Estimated by a model fitted to DFT

1. silicon, complex of Pd in place of one Si atom and a Fe_i interstitial: ML-estimated HSE06 binding energy (positive if they attract) (Pd_Si(0) + Fe_i(+1) → Pd_Si–Fe_i(+1)) 0.71 eV
2. cubic diamond (C), 1NN complex of an interstitial H atom with Re occupying one C site: surrogate HSE06 binding energy of the complex formed via Re_C(0) + H_i(-1) → Re_C–H_i(-1) 1.89 eV